Within ML-r²SCAN, GaNbV2O8 in Cmmm is found to have a ΔE to next VB (same spin) of 0.17 eV.

Cr4Ga2S9 in Aem2 was studied in ML-r²SCAN, where its ΔE to next VB (same spin) equals 0.02 eV.

Within ML-r2SCAN+U, BaMoF5 in P212121 is found to have a ΔE to next VB (same spin) of 0.00 eV.

Within ML-r2SCAN+rVV10, Tl3Ca2NpS6 in C2/m, No. 12 is found to have a ΔE to next VB (same spin) of 0.23 eV.

Na2LiFeF6 in Fm-3m, No. 225 was studied in ML-r2SCAN+U, where its ΔE to next VB (same spin) equals 0.02 eV.

Ba3Ho6Nb3VCo3O23 in Pna21, No. 33 was studied in ML-r2SCAN+U, where its ΔE to next VB (same spin) equals 0.00 eV.

Within ML-r2SCAN+rVV10, S6H10Au4CuSi8 in P21/c, No. 14 is found to have a ΔE to next VB (same spin) of 0.01 eV.

AlV(P2O7)2 in P-43m, No. 215 was studied in ML-r2SCAN+U, where its ΔE to next VB (same spin) equals 0.00 eV.

AgFeBrI3 in P1, No. 1 was studied in ML-r2SCAN+U+rVV10, where its ΔE to next VB (same spin) equals 0.01 eV.

Cs4CaEu2MgP4 in P-4m2 was studied in ML-r2SCAN+rVV10, where its ΔE to next VB (same spin) equals 0.00 eV.

Within ML-r²SCAN, MgPaUO6 in C2/m, No. 12 is found to have a ΔE to next VB (same spin) of 1.32 eV.

Within ML-r2SCAN+U, CsRb2MoO5 in I4/mcm, No. 140 is found to have a ΔE to next VB (same spin) of 0.00 eV.